Formula	Functional	Remark	Work of adhesion W_ad for rigid separation [J/m^2]
Hf₃Ag/Al₂O₃ stack, with 2 O/nm² at the interface	ML-DFT-r2SCAN	a learned potential made the glass	3.02
Sn₃Ti/HfO₂ stack	ML-DFT-r2SCAN	a learned potential made the glass	1.02
V₃Al/Al₂O₃ stack	ML-DFT-r2SCAN	a learned potential made the glass	2.00
crystalline Ta3YN4 on amorphous Al2O3 with 2 O/nm² between them	ML-DFT-r2SCAN	a learned potential made the glass	2.44
AuMg/HfO₂ stack	ML-DFT-r2SCAN	a learned potential made the glass	2.03
Sn₃Al/HfO₂ stack	ML-DFT-r2SCAN	a learned potential made the glass	1.16
In₃Ca/Al₂O₃ stack, with 4.5 O/nm² at the interface	ML-DFT-r2SCAN	a learned potential made the glass	2.52
largely disordered MoLu/ZrO₂ stack	ML-DFT-r2SCAN	a learned potential made the glass	4.78
crystalline Ir₃ZrC₄/HfO₂ stack	ML-DFT-r2SCAN	a learned potential made the glass	2.20
CuSi/ZrO₂ stack, with 4.5 O/nm² at the interface	ML-DFT-r2SCAN	a learned potential made the glass	3.15
Cd3Al on amorphous SiO2	ML-DFT-r2SCAN	a learned potential made the glass	0.16
MoMn/HfO₂ stack	ML-DFT-r2SCAN	a learned potential made the glass	2.84
Nb₃Ni/Al₂O₃ stack	ML-DFT-r2SCAN	a learned potential made the glass	2.57
crystalline Re3Y on amorphous HfO2 with 4.5 O/nm² between them	ML-DFT-r2SCAN	a learned potential made the glass	3.55
crystalline Hf₃WN₄/SiO₂ stack	ML-DFT-r2SCAN	a learned potential made the glass	0.59
crystalline NbRuC₂/ZrO₂ stack, with 7 O/nm² at the interface	ML-DFT-r2SCAN	a learned potential made the glass	2.85
ScTa/Al₂O₃ stack	ML-DFT-r2SCAN	a learned potential made the glass	3.99
crystalline Ir3Ta on amorphous HfSiO4 with 2 O/nm² between them	ML-DFT-r2SCAN	a learned potential made the glass	1.90
Sb₃Au/ZrO₂ stack	ML-DFT-r2SCAN	a learned potential made the glass	0.34
Ti3W on amorphous HfO2 with 7 O/nm² between them	ML-DFT-r2SCAN	a learned potential made the glass	3.36
NbGa/Al₂O₃ stack	ML-DFT-r2SCAN	a learned potential made the glass	0.96
FeIr/Al₂O₃ stack	ML-DFT-r2SCAN	a learned potential made the glass	1.69
In3Mn on amorphous ZrO2 with 4.5 O/nm² between them	ML-DFT-r2SCAN	a learned potential made the glass	2.31
crystalline Mg3CrN4 on amorphous Al2O3 with 7 O/nm² between them	ML-DFT-r2SCAN	a learned potential made the glass	2.91